Predictions of a model fitted to DFT for real and hypothetical materials (not first-principles results).

When the silver calcium titanium sulfide Ag₂CaTiS₄ (I4̄, no. 82) is calculated with ML-r²SCAN, the ion-clamped dielectric constant is 6.31.
We ran ML-HSE on the yttrium hafnium tantalum oxide YHfTaO₆ (Pna2₁, no. 33) and found that its ion-clamped dielectric constant is 4.22.
We ran ML-r²SCAN on the cesium indium antimonide CsInSb₄ (Pnma, no. 62) and found that its ion-clamped dielectric constant is 11.6.
We ran ML-HSE on the strontium mercury oxide Sr₂Hg₃O₅ (C2/m, no. 12) and found that its ion-clamped dielectric constant is 4.20.
When ordered ZnSi₀.₄Ge₀.₆N₂ (R3̄, no. 148) is calculated with ML-r²SCAN, the ion-clamped dielectric constant is 5.14.
We ran ML-HSE on the hafnium tin oxide HfSnO₄ (Cmmm, no. 65) and found that its ion-clamped dielectric constant is 3.98.
We ran ML-r²SCAN on CaZn2O3 (Immm) and found that its ion-clamped dielectric constant is 4.30.
When AgZnRuF6 (P-31c) is calculated with ML-HSE, the ion-clamped dielectric constant is 2.52.
We ran ML-r2SCAN and r2SCAN+rVV10 on Cu2MnGeTe4 (I-42m) and found that its ion-clamped dielectric constant is 13.3.
When Na₂SiAs₂ (Ibam, no. 72) is calculated with ML-HSE, the ion-clamped dielectric constant is 6.80.
When Ti2TeO6 (C2/m) is calculated with ML-HSE, the ion-clamped dielectric constant is 5.88.
When Ga12O17 (Cmcm) is calculated with ML-r²SCAN, the electronic part of the relative permittivity at the r²SCAN level is 3.90.
We ran ML-r2SCAN+U+rVV10 and HSE06 on the potassium manganese chloride K₂MnCl₄ (P2₁/c, no. 14) and found that its ion-clamped dielectric constant is 2.48.
When Ba21Na4P6S3O11 (Cc) is calculated with ML-HSE, the ion-clamped dielectric constant is 5.19.
We ran ML-HSE on the cobalt vanadium oxide CoV₃O₈ (F4̄3m, no. 216) and found that its ion-clamped dielectric constant is 4.75.
When Al₂SrSi₂O₈ (P4̄, no. 81) is calculated with ML-r²SCAN, the ion-clamped dielectric constant is 2.42.
When SrAu2Te2 (I41/amd) is calculated with ML-r2SCAN and r2SCAN+rVV10, the ion-clamped dielectric constant is 7.96.
When BeNaB₃C₃ (P6₃/mmc, no. 194) is calculated with ML-HSE, the ion-clamped dielectric constant is 7.43.
When the lanthanum scandium sulfide LaSc₃S₆ (R3̄, no. 148) is calculated with ML-r²SCAN, the electronic part of the relative permittivity at the r²SCAN level is 6.57.
When Rb4GePb3I12 (P21/m) is calculated with ML-r²SCAN, the electronic part of the relative permittivity at the r²SCAN level is 4.61.
When Hf3TeSe5 (P31m) is calculated with ML-r²SCAN, the electronic part of the relative permittivity at the r²SCAN level is 9.8.
When CsGeF3 (R3m) is calculated with ML-HSE, the ion-clamped dielectric constant is 2.48.
We ran ML-HSE on the lanthanum gallium nitride La₃GaN₄ (Pmc2₁, no. 26) and found that its ion-clamped dielectric constant is 6.95.
When CuSc5S8 (F-43m) is calculated with ML-HSE, the ion-clamped dielectric constant is 6.23.
When ordered AgIn₀.₅Al₀.₅O₂ (R3̄m, no. 166) is calculated with ML-HSE06, on the structure from r2SCAN+U, the ion-clamped dielectric constant is 4.69.
We ran ML-r²SCAN on Y₂PbSi₂S₈ (Cc, no. 9) and found that its ion-clamped dielectric constant is 5.95.
When Ce₂SiGeS₇ (P2₁/c, no. 14) is calculated with ML-r²SCAN, the electronic part of the relative permittivity at the r²SCAN level is 5.92.
We ran ML-HSE on C₅H₆OS (P2₁/c, no. 14) and found that its ion-clamped dielectric constant is 2.95.
We ran ML-HSE on the yttrium zirconium selenide Y₂ZrSe₅ (Pnma, no. 62) and found that its ion-clamped dielectric constant is 9.0.
When YGdS₂F₂ (C2/c, no. 15) is calculated with ML-r²SCAN, the electronic part of the relative permittivity at the r²SCAN level is 5.14.
We ran ML-r²SCAN on the magnesium copper oxide MgCu₂O₄ (I4₁/a, no. 88) and found that its ion-clamped dielectric constant is 9.1.
When the cesium cadmium arsenide CsCdAs (P4/nmm, no. 129) is calculated with ML-r2SCAN and r2SCAN+rVV10, the ion-clamped dielectric constant is 8.4.